Values estimated by a neural network for real and hypothetical materials.

According to ML-r²SCAN+U, La2Ni3Mo2WO13 in C2/c (300 K) has an isotopically pure lattice thermal conductivity of 3.05 W/m-K.

According to ML-r²SCAN+rVV10 with HSE06 band edges, single-layer GaSe supported on Td-WTe2 (remark: this method failed a lab check) has an n-type SBH of 1.26 eV.

At the ML-r²SCAN+rVV10 level, the rhombohedral NaErS2 (10-14)/tetragonal ZrO2 (101) interface (remark: this method failed a lab check) shows an interface separation energy of 1.02 J m-2.

At the ML-r²SCAN+U level, AgPrNiF6 in P-31c shows a hole effective mass of 12.4 m_0.

According to ML-r2SCAN, KBa8Sr2ReO14 (100) in P21 has a surface energy γ of 0.51 J m-2.

At the ML-HSE06+SOC level, AlAs0.3125Sb0.6875/Al0.25Ga0.75As0.5Sb0.5 on InP(001) (remark: this method failed a lab check) shows a CBO (Al0.25Ga0.75As0.5Sb0.5 relative to AlAs0.3125Sb0.6875) of -0.16 eV.

At the ML-DD-r²SCANH with spin-orbit coupling level, BaZr2BeAsN13 in Cc shows an estimated band gap E_g of 4.34 eV.

At the ML-r²SCAN+rVV10 level, single-layer PdSe2 supported on In (001) shows a work of separation without relaxation of 0.68 J m-2.

At the ML-DD-RSH-CAM level, an O_i center in SiO2 (silicon dioxide) in Pbcn (remark: further charges may be stable) shows a donor level (0/+) above E_v of 2.44 eV.

According to ML-PBEsol, Y5Ru4Te5 in P4/n has an intrinsic resistivity at 300 K of 131 μΩ cm.

According to ML-r²SCAN+rVV10 with HSE06 band edges, the Rh (111)/Ga2O3 (11−20) (corundum structure) interface has an n-type SBH of 1.20 eV.

At the ML-r2SCAN level, Cs10Rb2TiAg5Sn3S4 in P1 shows an electronic contribution to the dielectric constant from r2SCAN of 5.64.

According to ML-r2SCAN, a single Cd ↔ Ir site swap in Ca2CdIrO6 in R-3 (charge: 0) has a close anti-site pair energy of 3.39 eV.

At the ML-r2SCAN level, Ag2ZnY2Se5 in Cm (remark: without LO-TO splitting) shows a highest-frequency Γ mode without LO–TO splitting of 226 cm⁻¹.

According to ML-r²SCAN with HSE06 band edges, Nb3Pt on InAlAs2(110) (remark: this method failed a lab check) has an n-type SBH of 0.48 eV.

According to ML-r2SCAN, SrSc2B2O7 in Cmcm has an electronic contribution to the dielectric constant from r2SCAN of 3.48.